These calculated values have been blurred a little, so none is exact

Calculations on the Ti_Zr-F_i pair in monoclinic ZrO2 with approximate HSE06 (remark: the host may rearrange around Ti_Zr–F_i(0); Ti_Zr–F_i can rearrange into a lower defect) yield a distance of the 0/-1 level below the conduction band of 4.18 eV. With approximate HSE06, we obtain for the nearest-neighbour pair of one C atom in place of a host O atom and substitutional C on the O site in polar orthorhombic HfO2 (Pca21) (remark: the host may rearrange around C_O–C_O(+8); C_O–C_O(+8) may not be converged; the host may rearrange around C_O–C_O(+6); C_O–C_O(+6) may not be converged; a level of C_O–C_O may be missing) a +8/+6 transition level relative to the CBM (downward) of 5.08 eV.